ML-r²SCAN predicts that tetragonal Sc3Pt2Ca (#119) has a B0 of 80 GPa. ML-r²SCAN+U gives triclinic ThOF2 (#1) a B0 of 132 GPa. ML-r²SCAN+U gives triclinic AcNd8Y7Te8O48 (#1) a B0 of 144 GPa. ML-r²SCAN predicts that hexagonal BaBe3O4 (#190) has a B0 of 141 GPa. ML-r²SCAN gives monoclinic CoNi2Sn4 (#12) a B0 of 105 GPa. ML-r²SCAN gives monoclinic Ga16Cu4Ir2Ru3Rh (#12) a B0 of 143 GPa. ML-r²SCAN gives cubic Ni6AlBN2 (#225) a B0 of 242 GPa. ML-r²SCAN gives orthorhombic Ti2B (#71) a B0 of 159 GPa. ML-r²SCAN+U predicts that Ce3HfO8 (C2/c) has a B0 of 183 GPa. ML-r²SCAN+U+rVV10 gives monoclinic K2TiHF7 (#11) a B0 of 26.6 GPa. ML-r²SCAN gives orthorhombic ZnSeO3 (#62) a B0 of 101 GPa. ML-r²SCAN gives orthorhombic Sc3Ga4AuO11 (#38) a B0 of 166 GPa.